Estimates for ideal, clean interfaces

When CaPtF6(01-12) covered by Ni3Si(111) is calculated with ML-r²SCAN+rVV10 (remark: this method failed a lab check: work of separation), the work of separation W_sep is 0.84 J m⁻².
When AgScO2(0001) covered by Na2O(111) is calculated with ML-r²SCAN+rVV10, the work of separation W_sep is 1.54 J m⁻².